crystal	theory	remark	result
junction between GaP0.75Sb0.25 and In0.3125Ga0.6875As0.75P0.25 on InP(110)	ML-HSE06+SOC	this method failed a lab check	conduction band offset E_c(In0.3125Ga0.6875As0.75P0.25) − E_c(GaP0.75Sb0.25) -0.3 eV
junction between In0.3125Al0.1875Ga0.5As0.625P0.375 and MgS0.5Se0.5 on InP(001)	ML-HSE06+SOC	this method failed a lab check	conduction band offset E_c(MgS0.5Se0.5) − E_c(In0.3125Al0.1875Ga0.5As0.625P0.375) 0.6 eV
junction between InP and In0.75Ga0.25P on GaAs(001)	ML-HSE06+SOC	this method failed a lab check	conduction band offset E_c(In0.75Ga0.25P) − E_c(InP) 0.1 eV
In0.75Ga0.25P/Cd0.75Mg0.25S on GaAs(110)	ML-HSE06+SOC	this method failed a lab check	conduction band offset E_c(Cd0.75Mg0.25S) − E_c(In0.75Ga0.25P) -0.3 eV